Estimates for ideal, clean interfaces

Compound	Functional	Remark	Result
P4/mmm TiAlN2(001) [rock salt (100)] on C2/m CuAl(001)	ML-predicted r2SCAN+rVV10	-	work per unit area to separate the interface into two free surfaces 3.15 J/m^2
LaZn(111) on BaSi2O5(100)	ML-predicted r2SCAN+rVV10	this method failed a lab check: work of separation	work per unit area to separate the interface into two free surfaces 0.98 J/m^2
Ta2B(211) on Mo(110)	ML-predicted r2SCAN+rVV10	-	work per unit area to separate the interface into two free surfaces 5.34 J/m^2
Pm-3m LaPb3(110) on Pm-3n Nb3Ge(110)	ML-predicted r2SCAN+rVV10	-	work per unit area to separate the interface into two free surfaces 2.89 J/m^2
YPd3(100) on cubic TaN(100)	ML-predicted r2SCAN+rVV10	-	work per unit area to separate the interface into two free surfaces 2.74 J/m^2
Ce(001) on top of orthorhombic perovskite-type LaInO3(001)	ML-predicted r2SCAN+rVV10	this method failed a lab check: a work of adhesion's change between two substrates	reversible work per unit area to separate the interface into two free surfaces 2.98 J/m^2
Pa(101) on LaOS(201)	ML-predicted r2SCAN+rVV10	this method failed a lab check: work of separation	work per unit area to separate the interface into two free surfaces 2.92 J/m^2
Ru2Si(001) on ZnGa2O4(111)	ML-predicted r2SCAN+rVV10	this method failed a lab check: work of separation	work per unit area to separate the interface into two free surfaces 2.46 J/m^2
VP(10-10) on Cu2MgSiSe4(010)	ML-predicted r2SCAN+rVV10	this method failed a lab check: work of separation	work per unit area to separate the interface into two free surfaces 0.93 J/m^2
Zr(0001) on rhombohedral Al2O3(0001)	ML-predicted r2SCAN+rVV10	this method failed a lab check: work of separation	work per unit area to separate the interface into two free surfaces 1.84 J/m^2
Pd4S(001) on HfC(100)	ML-predicted r2SCAN+rVV10	-	work per unit area to separate the interface into two free surfaces 3.15 J/m^2
Pm-3m YPd3(100) on F-43m YNiSb(100)	ML-predicted r2SCAN+rVV10	this method failed a lab check: work of separation	work per unit area to separate the interface into two free surfaces 2.84 J/m^2
cubic CsPbBr3(110) on CuGaS2(101)	ML-predicted r2SCAN+rVV10	-	work per unit area to separate the interface into two free surfaces 0.48 J/m^2
Pm-3m SrHg(110) on Fm-3m Pd(110)	ML-predicted r2SCAN+rVV10	-	work per unit area to separate the interface into two free surfaces 3.27 J/m^2
RbHoS2(0001) on Rb2TeCl6(111)	ML-predicted r2SCAN+rVV10	-	work per unit area to separate the interface into two free surfaces 0.24 J/m^2
SiSe2(010) on orthorhombic SrZrO3(010)	ML-predicted r2SCAN+rVV10	-	work per unit area to separate the interface into two free surfaces 0.38 J/m^2
VIr3(110) on AgAuF4(110)	ML-predicted r2SCAN+rVV10	this method failed a lab check: work of separation	work per unit area to separate the interface into two free surfaces 2.87 J/m^2
I41md NbP(001) on Pm-3m VIr3(100)	ML-predicted r2SCAN+rVV10	-	work per unit area to separate the interface into two free surfaces 5.17 J/m^2
P6/mmm MgB2(0001) on Fm-3m Rh(110)	ML-predicted r2SCAN+rVV10	-	work per unit area to separate the interface into two free surfaces 5 J/m^2
Pm-3m TiRe(100) on Fd-3m C(100)	ML-predicted r2SCAN+rVV10	this method failed a lab check: work of separation	work per unit area to separate the interface into two free surfaces 4.33 J/m^2
Fm-3m Co2MnGa(110) on C2/m TaAs2(20-1)	ML-predicted r2SCAN+rVV10	-	work per unit area to separate the interface into two free surfaces 2.77 J/m^2
TiN(100) on PtSn(10-10)	ML-predicted r2SCAN+rVV10	-	work per unit area to separate the interface into two free surfaces 0.99 J/m^2
trigonal La2O3(0001) on Er2O2Se(0001)	ML-predicted r2SCAN+rVV10	-	work per unit area to separate the interface into two free surfaces 2.08 J/m^2
Fm-3m Pt(100) on Fd-3m MgCu2(110)	ML-predicted r2SCAN+rVV10	-	work per unit area to separate the interface into two free surfaces 4.33 J/m^2